Learned estimates of DFT results for known or invented materials (not first-principles results).

| crystal | method | remark | zero-frequency dielectric constant |
|---|---|---|---|
| amorphous Co51P40B9 oxynitride with 42% N | ML-r2SCAN | a learned potential made the glass | 10 |
| melt-quenched amorphous In0.79W0.15Zn0.06Ox | ML-r2SCAN | a learned potential made the glass | 17 |
| amorphous Zr40Al23Ti20W17 oxide | ML-r2SCAN | a learned potential made the glass | 18 |
| melt-quenched amorphous Si0.45In0.33Ga0.22Ox | ML-r2SCAN | a learned potential made the glass | 9 |
| melt-quenched amorphous Al0.43La0.27Hf0.26Ti0.04Ox | ML-r2SCAN | a learned potential made the glass | 17 |
| melt-quenched amorphous Ta0.62Al0.28Hf0.1Ox | ML-r2SCAN | a learned potential made the glass | 15 |
| melt-quenched amorphous In0.38Si0.37Zr0.25Ox | ML-r2SCAN | a learned potential made the glass | 12 |
| melt-quenched amorphous silicon germanium oxynitride (Si0.69Ge0.31O1.195N0.537) | ML-r2SCAN | a learned potential made the glass | 6.0 |
| melt-quenched amorphous Al0.49Hf0.44Zr0.07Ox | ML-r2SCAN | a learned potential made the glass | 14 |
| amorphous Y43Hf29Zr25H3 oxide | ML-r2SCAN | a learned potential made the glass | 20 |
| amorphous B55Hf36Ta9 oxide | ML-r2SCAN | a learned potential made the glass | 10 |
| amorphous W65Bi35 oxide | ML-r2SCAN | a learned potential made the glass | 16 |
| amorphous Se85Sr15 oxide | ML-r2SCAN | a learned potential made the glass | 10 |
| melt-quenched amorphous Si0.43B0.42H0.1O0.05 (mass density 2.171 g cm⁻³) | ML-r2SCAN | a learned potential made the glass | 16 |
| amorphous Ta59Zr21Hf20 oxide | ML-r2SCAN | a learned potential made the glass | 19 |
| melt-quenched amorphous B0.53Mo0.24W0.23 (mass density 1.882 g cm⁻³) | ML-r2SCAN | a learned potential made the glass | 16 |